Surrogate-model predictions

## Pm-3m CsHgF3(100) on R-3m MgAl2Se4(0001)
surrogate r²SCAN+rVV10 results
ideal work of separation (W_sep): 0.38 J/m²